Estimated by a model fitted to DFT

Compound, Space group, Case, Functional, Result
cubic Y2O3, Ia-3, Be_i interstitial beside tantalum replacing an yttrium atom, ML-HSE06, binding energy (positive if they attract) (Ta_Y(-2) + Be_i(0) → Ta_Y–Be_i(-2)) 0.9 eV
rutile GeO2, P42/mnm, nearest-neighbor pair of antimony on the germanium site and a Mo_Ge substitution, ML-HSE06, defect-pair binding energy for Mo_Ge(0) + Sb_Ge(+1) → Mo_Ge–Sb_Ge(+1) 0.16 eV